AlInH$_{24}$C$_8$N$_2$ in P2$_1$/c, No. 14, at a temperature of 300 K
functional: ML-r²SCAN+rVV10
κ$_L$ (isotopically pure): 1.15 W m⁻¹ K⁻¹

In7GaAs8 in F-43m, at 300 K
functional: ML-r²SCAN+rVV10
κ$_L$ (isotopically pure): 17.4 W m⁻¹ K⁻¹

Cs$_{12}$Ag$_8$Br$_3$Cl$_{24}$ in P4/mmm, No. 123
functional: ML-r²SCAN+rVV10
formation energy: -1.55 eV/atom

Ga$_{0.1875}$Al$_{0.8125}$As/Al$_{0.875}$In$_{0.125}$P heterostructure, (001) orientation, at the in-plane lattice constant of GaAs
functional: ML-HSE06+SOC
remark: this method failed a lab check
valence band offset (Al$_{0.8125}$Ga$_{0.1875}$As relative to In$_{0.125}$Al$_{0.875}$P): 0.41 eV

Ni$_{21}$Pt$_2$Au in C222, No. 21
functional: ML-r2SCAN meta-GGA
plasma frequency: 5.07 eV

PtSi(011) contact to CaO(100)
functional: ML-r²SCAN+rVV10 with HSE06 band edges
remark: this method failed a lab check
φ$_{Bn}$: 1.78 eV

CsRbBi2 in P21/c
functional: ML-r2SCAN meta-GGA
electronic dielectric constant: 8.7

YTi4Si5C in P6/mmm
functional: ML-r2SCAN meta-GGA
plasma frequency: 2.88 eV

C2/m Ta2Te3(20-1) on F-43m GaSb(110)
functional: ML-r²SCAN+rVV10 with HSE06 band edges
remark: this method failed a lab check
φ$_{Bn}$: 0.68 eV

PdSb$_3$S$_8$ in P-1, No. 2
functional: ML-r²SCAN+rVV10
bulk modulus K: 30.6 GPa

Hf in P6$_3$/mmc, No. 194, dilute La impurity
functional: ML-r2SCAN meta-GGA
impurity solution energy relative to its pure element: 1.15 eV

Na$_5$Al$_3$F$_{14}$ in P4/mnc, No. 128
functional: ML-HSE06 hybrid DFT
electronic dielectric constant: 1.86